Machine-learning estimates, not calculations

Pm-3m HoTl(111) on Cmcm HfGe2(010)
functional: ML-estimated r²SCAN+rVV10
ideal work of separation: 2.32 J/m^2

titanium disilicide (001) [Fddd] deposited on silica(101̄0) [P3₂21]
functional: ML-estimated r²SCAN+rVV10
remark: this method failed a lab check: work of separation
ideal work of separation: 2.51 J/m^2

TmAu(110) [Pm3̄m] deposited on vanadium pentoxide (001) [P2₁/m]
functional: ML-estimated r²SCAN+rVV10
remark: this method failed a lab check: work of separation
ideal work of separation: 2.88 J/m^2

gallium nitride (110) [F4̄3m] deposited on Ca₄As₂O(101) [I4/mmm]
functional: ML-estimated r²SCAN+rVV10
ideal work of separation: 1.36 J/m^2

strontium(111)–Ti-terminated 312 MAX-type titanium aluminum carbide 312 (0001) interface
functional: ML-estimated r²SCAN+rVV10
remark: this method has passed no lab check, and failed one on pairs that react
ideal work of separation: 1.79 J/m^2

Fm-3m Co2MnSi(111) on P63/mmc Os(0001)
functional: ML-estimated r²SCAN+rVV10
ideal work of separation: 4.73 J/m^2

P21/c La2SiO5(100) on Fd-3m La2Hf2O7(110)
functional: ML-estimated r²SCAN+rVV10
ideal work of separation: 0.97 J/m^2

diplatinum silicide (101) [I4/mmm] deposited on bismuth tetratitanate (100) [C2/c]
functional: ML-estimated r²SCAN+rVV10
remark: this method failed a lab check: work of separation
ideal work of separation: 0.4 J/m^2

ThIr₅(112̄1) [P6/mmm] deposited on gallium(100) [Cmce]
functional: ML-estimated r²SCAN+rVV10
ideal work of separation: 3.69 J/m^2

I41/amd Sn(100) on P63/mmc AuSn(10-11)
functional: ML-estimated r²SCAN+rVV10
ideal work of separation: 1.27 J/m^2

calcium(111)–Si-terminated A15-type trimolybdenum silicide (110) interface
functional: ML-estimated r²SCAN+rVV10
remark: this method has passed no lab check, and failed one on pairs that react
ideal work of separation: 2.41 J/m^2

lead bromide (001) [Pnma] deposited on CaGeN₂(101) [I4̄2d]
functional: ML-estimated r²SCAN+rVV10
ideal work of separation: 0.95 J/m^2

cobalt(101̄0) [P6₃/mmc] deposited on barium hexafluorosilicate (112̄0) [R3̄m]
functional: ML-estimated r²SCAN+rVV10
remark: this method failed a lab check: work of separation
ideal work of separation: 0.38 J/m^2

gallium phosphide (100) [F4̄3m] deposited on gadolinium scandate (100) [Pnma]
functional: ML-estimated r²SCAN+rVV10
ideal work of separation: 1.24 J/m^2

Im-3 IrAs3(100) on C2/m Ga2O3(100)
functional: ML-estimated r²SCAN+rVV10
ideal work of separation: 0.35 J/m^2

Nb₃Pt(111) [Pm3̄n] deposited on SrMg₂N₂(0001) [P3̄m1]
functional: ML-estimated r²SCAN+rVV10
remark: this method failed a lab check: work of separation
ideal work of separation: 3.07 J/m^2